formula; space group; case; functional; remark; result
HfCa2O4; #55; -; ML-r2SCAN; -; conduction-band effective mass 0.70 mₑ
Li3BO3; #14; Ni on the Li site; ML-DD-RSH-CAM; further charges may be stable; charge-state transition level (+1/0) referenced to the VBM 6.24 eV